Estimates for ideal, clean interfaces

| Crystal | Functional | Remark | Work of separation [J/m²] |
|---|---|---|---|
| Co2B(110) on a ZrSi2(010) substrate | ML-predicted r2SCAN+rVV10 | - | 5.08 |
| ScAlO3(001) on a RhF3(01-12) substrate | ML-predicted r2SCAN+rVV10 | - | 2.16 |
| TiAl(101) on a PtGe(011) substrate | ML-predicted r2SCAN+rVV10 | - | 2.7 |
| ScVO4(100) on a TbPO4(110) substrate | ML-predicted r2SCAN+rVV10 | - | 0.98 |
| Hf(0001) on a Pd2Si(10-10) substrate | ML-predicted r2SCAN+rVV10 | - | 4.24 |
| LaMg(110) on an AuSn4(010) substrate | ML-predicted r2SCAN+rVV10 | - | 1.93 |
| TiAl3(001) on a SrMoO4(001) substrate | ML-predicted r2SCAN+rVV10 | this method failed a lab check: work of separation | 1.52 |
| TiB(001) on a KCl(100) substrate | ML-predicted r2SCAN+rVV10 | this method failed a lab check: work of separation | 0.7 |